These calculated values have been blurred a little, so none is exact.

Our approximate DFT (r2SCAN) estimate of the 2D migration barrier in the (0 0 1) plane for interstitial Mn diffusion in bulk 2H-WSe2 (P63/mmc, hexagonal, charge state +2, unpaired electrons: 5) is about 1.13 eV.
For the 3D migration barrier of interstitial As diffusion in Si (charge state -1), approximate DFT (r2SCAN) yields 0.26 eV.
Going by approximate DFT (r2SCAN), the 2D migration barrier in the (1 1 1) plane for interstitial Ge diffusion in magnesium oxide (MgO) (charge state 0) should be about 0.29 eV.
The predicted 3D migration barrier for Ar migration by the interstitial mechanism in C (Fd-3m, diamond-cubic, charge 0) (remark: At the highest saddle the closed shell isn't the lowest electronic state), using approximate hybrid DFT (HSE06), is 2.8 eV.
Applied to interstitial Ni diffusion in garnet Y3Al5O12 (Ia-3d, cubic, charge state 0), approximate DFT (r2SCAN) gives the 3D migration barrier as 0.6 eV.
We consider diffusion of As-site P via As vacancies in aluminum arsenide (AlAs) (charge state +1) (remark: The lowest form's or the saddle's largest moves, in the smaller cell and then in HSE06, add up to over 0.8 Å, so HSE06's value is less sure), for which the approximate hybrid DFT (HSE06) 3D migration barrier is 3.1 eV.
Density functional theory with approximate hybrid DFT (HSE06) puts the E_mig along [0 0 1] for Cu migration by the interstitial mechanism in HfSiO4 (I41/amd, zircon-type, charge +2, unpaired electrons: 1) at about 0.27 eV.
We report the approximate hybrid DFT (HSE06) 2D migration barrier in the (0 0 1) plane for Pd migration by the interstitial mechanism in GaN (P63mc, wurtzite, charge 0) as 0.7 eV.
We report the approximate hybrid DFT (HSE06) E_mig along [0 0 1] for interstitial Cr diffusion in rutile TiO2 (P42/mnm, tetragonal, charge state +3, unpaired electrons: 3) (remark: By the program's test, r2SCAN's top is a crossing of two electronic states, and not a smooth saddle) as about 1.7 eV.
For Mn migration by the interstitial mechanism in In2O3 (Ia-3, bixbyite, charge +3, unpaired electrons: 4) (remark: r2SCAN's barrier changed by +0.40 eV from the smaller supercell to the larger, so it may not be converged in the cell's size), we find the approximate DFT (r2SCAN) 3D migration barrier to be 0.85 eV.
With the approximate DFT (r2SCAN) functional, the 2D migration barrier in the (0 0 1) plane for In migration by the interstitial mechanism in BeO (P63mc, wurtzite, charge +3) (remark: In r2SCAN a form with the displaced host atom further from the guest, or the host further rearranged, lies up to 0.2 eV below the lowest compact form) works out to 2.24 eV.
The approximate DFT (r2SCAN) result for the 2D migration barrier in the (0 0 1) plane of interstitial W diffusion in rutile SnO2 (P42/mnm, tetragonal, charge state +6) (remark: r2SCAN's barrier changed by -0.32 eV from the smaller supercell to the larger, so it may not be converged in the cell's size; In r2SCAN another form that isn't compact lies up to 0.2 eV below the one that the barrier counts from; The lowest form's or the saddle's largest moves, in the smaller cell and then in HSE06, add up to over 0.8 Å, so HSE06's value is less sure) is about 1.5 eV.
Applied to interstitial Cl diffusion in zinc blende BN (F-43m, cubic, charge state -1) (remark: The final single points moved r2SCAN's barrier by +0.13 eV, so it depends on the k-points, or on which electronic state a run finds; At the highest saddle the closed shell isn't the lowest electronic state; If the spin changes on the way, to 2 unpaired electrons, the barrier in r2SCAN in the smaller cell could be as low as 2.69 eV), approximate hybrid DFT (HSE06) gives the 3D migration barrier as about 3.4 eV.
Property: E_mig along [0 0 1]; system: diffusion of Hf-site Ti via Hf vacancies in polar orthorhombic HfO2 (Pca21, orthorhombic, charge state -4); approximate DFT (r2SCAN) value: 2.31 eV.
For diffusion of Al-site Y via Al vacancies in corundum Al2O3 (R-3c, rhombohedral, charge state -3), approximate hybrid DFT (HSE06) gives the 3D migration barrier as 2.17 eV.
As for interstitial Si diffusion in tetragonal SrTiO3 (I4/mcm, tetragonal, charge state +4), the 3D migration barrier with approximate hybrid DFT (HSE06) comes out at 1.8 eV.
